Crystal  Theory  Result
Sr2NI(10-14)/BaB2Se6(001) heterostructure  ML-r²SCAN+rVV10 with HSE06 band edges  VBO (Sr2NI relative to BaB2Se6) 1.35 eV
I-42d AgGaS2(101) on P63/mmc LiO(10-12)  ML-r²SCAN+rVV10 with HSE06 band edges  VBO (AgGaS2 relative to LiO) 1.26 eV
I4/mmm Sr2ZnN2(001) on P42/mnm SnO2(100)  ML-r²SCAN+rVV10 with HSE06 band edges  VBO (Sr2ZnN2 relative to SnO2) 3.07 eV
cubic ZrO2(111)/Tl2PtCl6(100) heterostructure  ML-r²SCAN+rVV10 with HSE06 band edges  VBO (ZrO2 relative to Tl2PtCl6) -0.75 eV
BaSe(100)/YOF(0001) heterostructure  ML-r²SCAN+rVV10 with HSE06 band edges  VBO (BaSe relative to YOF) 2.77 eV
Pnma SnS(100) on Pmn21 Cu2CdGeS4(010)  ML-r²SCAN+rVV10 with HSE06 band edges  VBO (SnS relative to Cu2CdGeS4) 0.89 eV
Cs2PbCl6(110)/Si(111) heterostructure  ML-r²SCAN+rVV10 with HSE06 band edges  VBO (Cs2PbCl6 relative to Si) -1.76 eV
PdS2(001)/La2Si2O7(011) heterostructure  ML-r²SCAN+rVV10 with HSE06 band edges  VBO (PdS2 relative to La2Si2O7) 0.69 eV